Machine-learning estimates, not calculations

[ML-predicted r²SCAN+rVV10] Ni₃Ge(100) with a TiC(100) overlayer: interfacial work of separation = 4.13 J m-2
[ML-predicted r²SCAN+rVV10] GaP(100) with a Pd₃B(001) overlayer (remark: this method failed a lab check: work of separation): interfacial work of separation = 2.19 J m-2
[ML-predicted r²SCAN+rVV10] HfO₂(110) (polar orthorhombic hafnia structure) covered by Ce(001) (remark: this method failed a lab check: a work of adhesion's change between two substrates): interfacial work of separation = 1.97 J m-2
[ML-predicted r²SCAN+rVV10] YAlO₃(010) (orthorhombic perovskite type) covered by Ir(001) (remark: this method failed a lab check: a work of adhesion's change between two substrates): interfacial work of separation = 2.35 J m-2
[ML-predicted r²SCAN+rVV10] MoP(10-10) with a ScNi₂(111) overlayer: interfacial work of separation = 3.9 J m-2
[ML-predicted r²SCAN+rVV10] Ag₂BaSnS₄(001) with a BaPd(010) overlayer (remark: this method failed a lab check: work of separation): interfacial work of separation = 1.43 J m-2
[ML-predicted r²SCAN+rVV10] RbBr(100) with a SnSe₂(0001) overlayer: interfacial work of separation = 0.22 J m-2
[ML-predicted r²SCAN+rVV10] ScB₂(0001) with a ScSe(100) overlayer: interfacial work of separation = 3.32 J m-2